Values estimated by a neural network for known or invented materials (not calculations).

crystal	space group	case	method	remark	result
Si3Ag on amorphous Al2O3	-	-	ML-r2SCAN meta-GGA	a learned potential made the glass; this method failed a lab check	effective work function 3.99 eV
Cr₅Ir	P6̄2m	-	ML-r2SCAN meta-GGA	-	energy of formation 0.00 eV/atom
AgBiSe₂	R3̄m	Mg(Bi) center, at the allowed chemical potentials that minimize its formation energy	ML-r2SCAN with HSE06 band edges	further charges may be stable	formation energy with Fermi level in mid gap 0.14 eV
Na₃Al₂(BiO₃)₃(1 0 0) surface	P2₁/c	-	ML-r2SCAN meta-GGA	-	ionization energy 5.02 eV
Bi₂MoSe₆(0 1 0) surface	Aea2	-	ML-r2SCAN meta-GGA	-	ionization energy 5.43 eV
LaScO₃	Pnma	-	ML-r2SCAN, quasi-harmonic to first order	-	mean linear thermal expansion at 300 K by r2SCAN 7.6 10⁻⁶/K
Sc₂MgN(022̄1) surface	R3̄m	-	ML-r2SCAN meta-GGA	-	work function 3.19 eV
Al0.875Ga0.125As0.3125P0.6875/GaSb on Ge(110)	-	-	ML-HSE06 + SOC	this method failed a lab check	hole barrier from the first layer into the second -1.89 eV
Ba8Hf3VPt3S9	C2/m	-	ML-r2SCAN+rVV10	-	shear modulus 27.4 GPa
a-Ge₀.₁₅Sb₀.₂Te₀.₆₅	-	-	ML-r2SCAN+rVV10	a learned potential made the glass	density 5.70 g/cm³
Pt₂Ag₂Au₅	P1̄	-	ML-r2SCAN meta-GGA	-	shear modulus 35.1 GPa
a-Ga₀.₁₁Si₀.₂₅As₀.₁₉Se₀.₄₅	-	-	an ML model of a learned potential	-	density 3.83 g/cm³
Y₃Te₂S	P3̄m1	Te/S site exchange, charge: 0	ML-r2SCAN+rVV10	-	energy to exchange two nearby atoms 0.15 eV
C₁₂H₇Cl₂NO₆	Pc	-	ML-r2SCAN+rVV10	-	mean electron mass 8.1 m_e
Ba/β-Ga₂O₃(001) interface	-	-	ML-r2SCAN meta-GGA	-	interface energy -3.71 J/m²
Zn2Sn	P-3m1	(10-11) surface	ML-r2SCAN+rVV10	-	work function 4.27 eV